- AlCuTe2 (space group I-42d), pair of Cu_Al and Al_Cu antisite defects, charge: 0: ML-r²SCAN ΔE for site exchange of a nearby atom pair 1.11 eV
- Pt3Rh/amorphous HfO2 interface, with 4.5 interfacial O atoms per nm²: ML-r²SCAN (remark: a learned potential made the glass) work of separation W_sep without relaxation 2.07 J/m2
- NiMg7O8 (space group R-3m), Va_{Ni} migration, ion charge: 3, path: the easiest: ML-r²SCAN on a learned potential's paths barrier height for migration 2.33 eV
- Si/In0.1875Ga0.8125As0.625P0.375 on Ge(110): ML-HSE06 + SOC (remark: this method failed a lab check) barrier height for holes going from Si to In0.1875Ga0.8125As0.625P0.375 0.04 eV
- CaV2Se2O10 (space group P-1), at 300 K: ML-r²SCAN isotopically pure lattice thermal conductivity 2.34 W m-1 K-1
- amorphous Co71Y29: ML-r²SCAN (remark: a learned potential made the glass; the modulus is about 15% above a fully relaxed glass's) E 81 GPa
- ZnBeCu2S4 (space group P-42m): ML-r²SCAN+rVV10 shear modulus μ 27.1 GPa
- Ca2ZnC3O9 (space group P212121), (001) face: ML-r²SCAN ionisation energy 6.61 eV
- TcNb/amorphous ZrO2 interface: ML-r²SCAN (remark: a learned potential made the glass) work of separation W_sep without relaxation 3.13 J/m2
- Ba2B4Se13 (space group P21/c), Ge incorporated on the Se sublattice (GeSe): ML-HSE06 (remark: further charges may be stable) acceptor ionization energy (−1/0) 1.35 eV
- interface between amorphous HfGeO4 and GaN: ML-r²SCAN with hybrid band edges (remark: a learned potential made the glass; this method failed a lab check) conduction band offset (CBO, barrier for electrons) 1.60 eV
- CsSbAs2S8 (space group P-3): ML-HSE06 predicted energy band gap 1.66 eV